Estimates, from a fitted model

ML-estimated thermal conductivity [W/(m K)]
EuNiSO: 3.3
NaLiH2: 5.3
Tb0.17Al0.83N: 4.7
Sb2MgS4: 1.4
In1.93Ga0.07O3: 8
KRb4Ag4I9: 0.27
Ba3Mg6Cd3Sb6As2: 1.3
SrNiSbF (P4/nmm): 7.2
Y2Zr2O7 (yttrium zirconate): 2.2
Hf2Cr2O7: 4.1
NaYb0.5Lu0.5F4: 2.5
Ba4ErB3O10 (Cm): 1.6
SnS3: 2.8
Ga5AgS8: 1.9
Cs4Lu4Ge4PbO17: 1.2
ErNi4B3O10 (Cm): 4.1
Er2Tl3In3Si2S13: 0.57
CrSnTe3: 1.2
CuN2: 6.8
TiCoSe: 4.3
CoGe3: 16
Rb3Zr7NdCl20: 1.1
Te3P2: 1.6
CsAg2As: 0.67
CsS4: 0.9
NaSbO2: 2.8
Cs3Sb2I6Cl3: 0.28
Cd0.38Sr0.62F2: 2.2
CdGa2GeS6: 1.5
Mg2Ge0.78Sn0.22: 3.9
AgBiNaRhS4: 0.8
LiDySe2: 2.2